Estimates, from a fitted model

For each compound: ML-estimated Debye temperature [K]; ML-estimated Hill shear modulus [GPa]; ML-estimated T_m [K]; ML-estimated enthalpy of formation from the elements [eV/atom]
NdEu3O8 = 360, 53, 2012, -3.0
LuCa6Sn6 [P6/mmm] = 250, 27, 1439, -0.71
LaZn3Zr4Te12 = 190, 21, 1351, -1.0
ScAsRh [P-62m] = 290, 65, 1858, -1.2
Na4HfS4 = 250, 13, 1201, -1.5
Ho6MnS2 = 230, 38, 1667, -1.0
NaPt3 [I-4m2] = 250, 66, 1579, -0.22
Y2Pd7 = 310, 62, 1867, -0.79
Lu2Al2C3 = 500, 110, 2339, -0.63
NbClSi = 360, 46, 1346, -1.0
CuCoSb2 = 270, 48, 1091, -0.18
HoCdMn4 = 310, 51, 1417, -0.13
Cu0.81Ag0.19 = 300, 43, 1197, 0.03
MgPd1.25Sb0.95Bi0.05 = 270, 35, 1316, -0.67
Au0.22Pd0.78Se2 = 200, 22, 943, -0.24
BeCdGe2As4 = 320, 40, 1078, -0.15
La2Tc3Si5 = 380, 77, 1930, -0.71
Ca2Mn2CuAs2O2 = 280, 43, 1492, -1.5
Y3Sn3Ag7 = 240, 32, 1331, -0.45
HgP2 = 250, 30, 939, -0.06
AlGe = 350, 40, 829, -0.05
FeSi4 = 670, 100, 1333, -0.20
RhSi2Sr = 350, 51, 1567, -0.73
Ho2Ni0.95Ge0.02Si2.93 = 400, 68, 1807, -0.9